Estimates, from a fitted model

# ML-estimated elastic constant C11 [gigapascals]; ML-estimated Young's modulus [GPa]
CeNi4Sb12 = 160 121
tetragonal MoNa2F6 (P4_22_12) = 58 44.8
AsPd3F17 = 44 36.8
barium copper niobate = 240 176
V2Tm2Sr3O11 = 190 149
Mg0.98Sn0.02 = 61 47.7
PbMg0.26Ta0.74O3 = 170 147
TbSb12Ru4 = 180 130
C0.96Si0.04 = 900 846
CoRu2O4 = 280 151
Os3AgCl13 = 29 20.3
TiDy3GdO8 = 260 203
BiMnClO3 = 130 81
Pt0.9977Au0.0023 (Fm-3m) = 350 165
ordered RbBr0.5Cl0.5 = 34 18.2
Cu2AlMg = 130 125
cubic GeCu (Pm-3m) = 140 112
Ti0.28V0.72 (Im-3m) = 180 91
Ca0.8Ba0.2MgC2O6 = 200 108
Mn4Ba3F16 = 80 58
Nb0.94Co2.06 = 330 290
F0.05Pd0.95 = 230 128
beryllium arsenide = 160 130
Hf2Fe2O7 = 340 235
Gd3Na3S2O12 = 140 93
MgCl13 = 15 10.3
Ti3C0.2N3.8 = 460 344
LaMn2.6Cu0.4Ni2 = 120 97
Cd2O = 110 58
GeTi3 = 210 165
NbSiW = 420 348
GdGa2Te9 = 59 42.8